Note: every value here is a machine-learned estimate of the named method's result; none was calculated or measured. Some random noise has been added.

ML-predicted HSE06 predicts the pairing energy (neutral pair from neutral constituents, isolated defects minus complex) for C on O's site next to interstitial Cl in rutile GeO2 (P42/mnm) to be 2.49 eV.
For reference, the ML-predicted HSE06 binding energy (positive if they attract) (between neutral defects) for the (B_i–Fe_i) defect complex in 2H-tungsten diselenide (P63/mmc) is 0.8 eV.
Property: relaxed work of adhesion; system: Au(111) in contact with O-terminated delafossite-structured PtCoO2(0001) across an interface containing 2.1e14 N atoms per square centimetre (remark: not checked against measurements); ML-predicted r²SCAN value: about 0.4 J/m^2.
We report the ML-predicted HSE06 interstitial trapping energy for interstitial Au bound to a vacancy whose nearest neighbours include one Mg in α-Ge (remark: all defects neutral) as about 3.7 eV.
The ML-predicted r²SCAN data give the best-site segregation energy (interface minus semiconductor interior) for an interface between Zr2Si and Si(111) containing interstitial Cu (remark: an idealized interface) as about -1.3 eV.
The stepwise interstitial binding energy that ML-predicted HSE06 assigns to one W atom in an interstitial position bound to a monovacancy with three Al substituted in its first shell in germanium (remark: all defects neutral) is about 3.4 eV.
This section concerns the In–Nb complex (In_Ca–Nb_Ca) in cubic calcium fluoride, whose binding energy (positive if they attract) (between neutral defects) in ML-predicted HSE06 is 0.5 eV.
